# Machine-learning estimates for materials that may not exist

Ca2CO4 [Pbam, orthorhombic], Li_Ca; ML-hybrid DFT (HSE06) (remark: further charges may be stable); transition level above valence band (0/-1): 0.75 eV
LuTe2 [Pnnm], Lu vacancy; ML-hybrid DFT (HSE06) (remark: further charges may be stable); transition level above valence band (0/-1): 0.12 eV
MgZn2Te3 [Cc, monoclinic], N_Te; ML-r²SCAN+rVV10 with HSE06 band edges (remark: further charges may be stable); transition level above valence band (0/-1): 0.11 eV
Te2CdSnS4 [R3c, rhombohedral], Vac_Te; ML-hybrid DFT (HSE06) (remark: further charges may be stable); transition level above valence band (0/-1): 0.53 eV